TeS2 (No. 5) / ML-r²SCAN+rVV10 / modulus of hydrostatic compression: 14 GPa
TaPd3Ga2 (P4/mmm) / ML-DFT-r2SCAN / modulus of hydrostatic compression: 182 GPa
Pu5AsS4 (No. 25) / ML-DFT-r2SCAN / modulus of hydrostatic compression: 72 GPa
Y8Ge3Te4S (No. 12) / ML-DFT-r2SCAN / modulus of hydrostatic compression: 69 GPa
Y3Cu5Si3Ge2W2 (No. 7) / ML-DFT-r2SCAN / modulus of hydrostatic compression: 134 GPa
Ba8SrIn4N (No. 87) / ML-DFT-r2SCAN / modulus of hydrostatic compression: 20 GPa
Gd4InNiPd4Rh (No. 6) / ML-DFT-r2SCAN / modulus of hydrostatic compression: 101 GPa
Y4Mg3Cr3Pd12Ru2 (No. 111) / ML-DFT-r2SCAN / modulus of hydrostatic compression: 124 GPa
ScCo6Sb4 (R3m) / ML-DFT-r2SCAN / modulus of hydrostatic compression: 118 GPa
Ba6O13 (Cm) / ML-r²SCAN+U / modulus of hydrostatic compression: 59 GPa
Ac3CuGeSe7 (P63) / ML-r²SCAN+rVV10 / modulus of hydrostatic compression: 55 GPa
Dy2ReC2 (No. 194) / ML-DFT-r2SCAN / modulus of hydrostatic compression: 136 GPa
Ba3Nb4Ga16Cu3Ir8 (No. 44) / ML-DFT-r2SCAN / modulus of hydrostatic compression: 115 GPa
La2FePtGe4 (Amm2) / ML-DFT-r2SCAN / modulus of hydrostatic compression: 94 GPa
Ca4HfGa3 (No. 123) / ML-DFT-r2SCAN / modulus of hydrostatic compression: 42 GPa
CuZn4S5 (No. 160) / ML-r²SCAN+rVV10 / modulus of hydrostatic compression: 79 GPa
Ca3Co2O6 (No. 139) / ML-r²SCAN+U / modulus of hydrostatic compression: 137 GPa
LaMn2GeSi (No. 107) / ML-DFT-r2SCAN / modulus of hydrostatic compression: 82 GPa
V2ZnInAu4 (No. 123) / ML-DFT-r2SCAN / modulus of hydrostatic compression: 127 GPa
Zr3PdPt2Zn2Sn (No. 161) / ML-DFT-r2SCAN / modulus of hydrostatic compression: 150 GPa
Ba4Sn7GeP8 (No. 1) / ML-r²SCAN+rVV10 / modulus of hydrostatic compression: 43 GPa
Zn2Mn2CuAs2O2 (No. 119) / ML-DFT-r2SCAN / modulus of hydrostatic compression: 89 GPa
CdSeS (No. 9) / ML-DFT-r2SCAN / modulus of hydrostatic compression: 46 GPa
Hf3N2 (No. 139) / ML-DFT-r2SCAN / modulus of hydrostatic compression: 221 GPa